* Ba2LuGaSe5 in Cmc21: ML-DFT-r2SCAN total magnetic moment per atom 0.000 μB per atom
* RbCdCl3 in Pnma, for T = 300 K: ML-r2SCAN+rVV10 lattice contribution to the thermal conductivity 0.84 W/(m K)
* AlGeTe in R-3m: ML-r2SCAN+rVV10 and r2SCAN maximum IR mode intensity 314 km/mol
* Zr4Fe12Co7Mo12 in Cmm2: ML-DFT-r2SCAN ρ_calc 8.90 g/cm³